According to ML-r2SCAN, MgTaVO6 (P42nm, No. 102) has an electron effective mass of 2.8 m0. According to ML-r2SCAN, KAg2I3 (Cmc21, No. 36) has an electron effective mass of 0.30 m0. At the ML-r²SCAN+rVV10 level, RbCs2InCl6 (R3, No. 146) shows an electron effective mass of 0.78 m0. According to ML-r²SCAN+U, trirutile cobalt(II) antimonate has an electron effective mass of 0.29 m0. According to ML-r²SCAN+U, BaTiF5 (P21/c, No. 14) has an electron effective mass of 29 m0. According to ML-r²SCAN+U+rVV10, Cs2VBr5F (Fmm2) has an electron effective mass of 5.7 m0. At the ML-r²SCAN+rVV10 level, C13H18P4O3 (P-1, No. 2) shows an electron effective mass of 5.9 m0. At the ML-r²SCAN+rVV10 level, C6H6B2O4F2 (P-1) shows an electron effective mass of 3.4 m0. At the ML-r²SCAN+rVV10 level, AuSiNS (Pccn, No. 56) shows an electron effective mass of 0.43 m0. According to ML-HSE06 + spin-orbit coupling, Bi4Te3S3 (Cm, No. 8) has an electron effective mass of 0.192 m0. At the ML-r2SCAN level, Li6NCl3 (Fm-3m, No. 225) shows an electron effective mass of 0.46 m0. At the ML-r²SCAN+rVV10 level, K2H4TeO6 (C2/m, No. 12) shows an electron effective mass of 0.59 m0. At the ML-r2SCAN level, Ca2NdP2O8 (P-1, No. 2) shows an electron effective mass of 3.6 m0. According to ML-r²SCAN+rVV10, C6H4N2O5 (P212121, No. 19) has an electron effective mass of 7.3 m0. According to ML-r²SCAN+rVV10, Sr2LiTl12InBr2Cl16 (Cm, No. 8) has an electron effective mass of 0.69 m0. At the ML-r2SCAN level, Zr2Ru3Sb2 (R3m, No. 160) shows an electron effective mass of 1.91 m0. According to ML-r2SCAN, Ba2VS3F2 (Pnma, No. 62) has an electron effective mass of 12.0 m0. According to ML-r²SCAN+rVV10, C8H16InO9P2 (C2/c) has an electron effective mass of 3.1 m0. At the ML-HSE06 with spin-orbit coupling where it matters level, ZnBeGeSnN4 (Pmc21, No. 26) shows an electron effective mass of 0.236 m0. According to ML-r²SCAN+U, Bi2InCrO6 (P21/c) has an electron effective mass of 0.74 m0. According to ML-r²SCAN+rVV10, Ba2As26H18IBrF6 (P-1) has an electron effective mass of 1.00 m0. According to ML-r2SCAN, KBaScMoO6 (P4/nmm, No. 129) has an electron effective mass of 0.79 m0. At the ML-r²SCAN+rVV10 level, C12H9ClN4TeS (P-1) shows an electron effective mass of 4.9 m0. At the ML-r²SCAN+rVV10 level, Ca3BiP (Pm-3m) shows an electron effective mass of 0.206 m0. According to ML-r2SCAN, HfThSiGeO8 (C2/c, No. 15) has an electron effective mass of 2.9 m0. According to ML-r²SCAN+rVV10, C14H10Br2HgSc4O2 (C2/c, No. 15) has an electron effective mass of 3.4 m0. According to ML-r²SCAN+rVV10, Si6Se2S9O (P42/nmc) has an electron effective mass of 0.79 m0. At the ML-r²SCAN+rVV10 level, Te6O11Cl2 (Cmcm) shows an electron effective mass of 1.37 m0. According to ML-r²SCAN+rVV10, Y(C2N3)(CN2) (Pnma, No. 62) has an electron effective mass of 1.21 m0. At the ML-HSE06 with spin-orbit coupling where it matters, over all directions level, Na3AsSeO3 (R3c) shows an electron effective mass of 0.45 m0. According to ML-r2SCAN, TlAlF4 (P4/mmm) has an electron effective mass of 0.59 m0. At the ML-HSE06 level, Zn3RuPt2O9 (P63/mmc, No. 194) shows an electron effective mass of 4.3 m0.